Q: What does ML-DFT-r2SCAN give for CsNaGeSi5As6 in Cc?
A: The ε∞ (r2SCAN) is 7.73.

Q: What does ML-r2SCAN+rVV10 give for SrRhTe in P213?
A: The bulk elastic modulus is 67 GPa.